To the reader: each result here is what a machine-learned model estimates the named functional would give, not a calculation or measurement. Some random noise has been added.

In this work, the pairwise binding energy for the nearest-neighbour pair of one O atom in an interstitial position and Ga at a site normally held by Si in SiGe (remark: all defects neutral) at the ML-HSE06 level is about 0.57 eV.
The short answer is that the ML-HSE06 interstitial-to-cluster binding energy for Ge (Fd-3m) containing one C atom in an interstitial position attached to a vacant site bordered by one In in substitutional positions (remark: all defects neutral) is about 4.5 eV.
The ML-HSE06 result for the binding energy of substitutional Cd immediately neighbouring C at a site normally held by Si in Si (Fd-3m) (remark: all defects neutral) is about 0.86 eV.
In the case of an extra Nb atom between lattice sites and interstitial Au on neighbouring sites in Si (Fd-3m), the binding energy (separated minus paired, all defects neutral) from ML-HSE06 is 1.1 eV.
ML-HSE06 predicts the capture energy (drop in energy on adding one neutral interstitial to the neutral cluster) for the Si4V complex in Ge (Fd-3m) with an extra Ti atom between lattice sites attached to be 3.7 eV.
